Estimated by a model fitted to DFT

Formula	Method	Remark	Interfacial work of separation [J m⁻²]
Nb2GaC(0001) [P6_3/mmc] with an YB4(100) [P4/mbm] overlayer	surrogate r²SCAN+rVV10	-	3.21
Immm Rb2PtS2(001) on R-3c CaCO3(10-14)	surrogate r²SCAN+rVV10	-	0.34
Cu2HgSiS4(010) [Pmn2_1] with an Y2C(0001) [R-3m] overlayer	surrogate r²SCAN+rVV10	this method failed a lab check: work of separation	2.57
Ru(0001) [P6_3/mmc] with a PrHg(111) [Pm-3m] overlayer	surrogate r²SCAN+rVV10	-	3.13
HoN(100) [Fm-3m] with a TmAu(100) [Pm-3m] overlayer	surrogate r²SCAN+rVV10	this method failed a lab check: work of separation	2.62
NiBr2(0001) [R-3m] with a LiF(100) [Fm-3m] overlayer	surrogate r²SCAN+rVV10	-	0.24
Pnma Ni2Si(100) on P21212 Pd7Se4(010)	surrogate r²SCAN+rVV10	-	3.03
ZnS(100) [F-43m] with a NdS(100) [Fm-3m] overlayer	surrogate r²SCAN+rVV10	this method failed a lab check: work of separation	0.99
P4/mmm TaRu(101) on P42/mnm TiO2(110)	surrogate r²SCAN+rVV10	this method failed a lab check: work of separation	2.61
Mg3BN3(10-12) [P6_3/mmc] with a GeS(100) [Pnma] overlayer	surrogate r²SCAN+rVV10	-	1.52
Nb3Te(110) [Pm-3n] with a Pt2Si(101) [I4/mmm] overlayer	surrogate r²SCAN+rVV10	-	4.41
CuGaS2(101) [I-42d] with a V2C(010) [Pbcn] overlayer	surrogate r²SCAN+rVV10	this method failed a lab check: work of separation	2.63
YPd3(100) [Pm-3m] with a SrHg(100) [Pm-3m] overlayer	surrogate r²SCAN+rVV10	-	2.86
TmNiSb(100) [F-43m] with a BiOI(001) [P4/nmm] overlayer	surrogate r²SCAN+rVV10	-	0.76
LaAlO3(01-12) [R-3c] with a Ru2Si(001) [Pnma] overlayer	surrogate r²SCAN+rVV10	this method failed a lab check: work of separation	1.45
Fm-3m Ag(100) on I4122 CdAs2(110)	surrogate r²SCAN+rVV10	this method failed a lab check: work of separation	1.16
Fm-3m Al(110) on P4/nmm TmOI(001)	surrogate r²SCAN+rVV10	this method failed a lab check: work of separation	0.37
Ba3Nb2O8(0001) [R-3m] with a Ti3AlC2(0001) [P6_3/mmc] overlayer	surrogate r²SCAN+rVV10	this method failed a lab check: work of separation	0.45
Nb(110) on top of MoC(10−10) (tungsten carbide structure)	surrogate r²SCAN+rVV10	this method has passed no lab check, and failed one on pairs that react	5.99
MoO2(101) [P4_2/mnm] with a Pd4Se(110) [P-42_1c] overlayer	surrogate r²SCAN+rVV10	-	2.16
Cu3NbSe4(110) [P-43m] with a GdScO3(100) [Pnma] overlayer	surrogate r²SCAN+rVV10	-	0.99
Nb(110) [Im-3m] with a LaRh2(110) [Fd-3m] overlayer	surrogate r²SCAN+rVV10	-	4.1
Cmcm ScGe2(010) on Fd-3m Ti2C(100)	surrogate r²SCAN+rVV10	-	2.83
NbIr(100) [P4/mmm] with an Y3Ge5(011) [Fdd2] overlayer	surrogate r²SCAN+rVV10	-	3.5